## tetragonal CrTbO₄ [I4₁22], (321) surface, from the bulk band edges
ML-DFT-r2SCAN results
remark: 4f levels left out
ionization energy: 5.57 eV

## hexagonal NiLuO₂ [P6₃/mmc], (101̄1) surface, from the bulk band edges
ML-DFT-r2SCAN results
ionization energy: 3.26 eV

## monoclinic Cs₃BS₃ [C2/c], (001) surface, from the bulk band edges
ML-DFT-HSE06 results
ionization energy: 3.90 eV

## LuAgTe2 [P1], (-111) surface, from the bulk band edges
ML-r2SCAN+rVV10 results
ionization energy: 5.04 eV

## monoclinic WSrO₃ [P2₁/c], (102̄) surface, from the bulk band edges
ML-r2SCAN+U results
ionization energy: 3.37 eV

## monoclinic Cd₃P₂O₈ [P2₁/c], (010) surface, from the bulk band edges
ML-DFT-HSE06 results
ionization energy: 8.40 eV

## tetragonal Ca₂HgMgSe₄ [I4̄2m], (102) surface, from the bulk band edges
ML-r2SCAN+rVV10 results
ionization energy: 5.85 eV

## Sr3Y2O6 [I4/mmm], (105) surface, from the bulk band edges
ML-DFT-HSE06 results
ionization energy: 4.29 eV

## orthorhombic Sr₄NaSiS₄ [Ccce], (001) surface, from the bulk band edges
ML-DFT-HSE06 results
ionization energy: 3.29 eV

## orthorhombic Ca₂GeSe₄ [Pnma], (110) surface, from the bulk band edges
ML-DFT-HSE06 results
ionization energy: 6.88 eV

## orthorhombic Ni₂CaO₃ [Immm], (101) surface, from the bulk band edges
ML-r2SCAN+U results
ionization energy: 3.50 eV

## tetragonal GeSe₂ [I4̄2d], (101) surface, from the bulk band edges
ML-r2SCAN+rVV10 results
ionization energy: 5.96 eV

## monoclinic Be₃CrO₄ [Cm], (010) surface, from the bulk band edges
ML-DFT-r2SCAN results
ionization energy: 3.88 eV

## Sr3Hf2O7 [I4/mmm], (001) surface, from the bulk band edges
ML-DFT-r2SCAN results
ionization energy: 4.52 eV

## Zn4MnSe4S [Imm2], (001) surface, from the bulk band edges
ML-DFT-r2SCAN results
ionization energy: 6.00 eV

## monoclinic ScCs₃O₃ [P2₁/c], (100) surface, from the bulk band edges
ML-DFT-r2SCAN results
ionization energy: 2.56 eV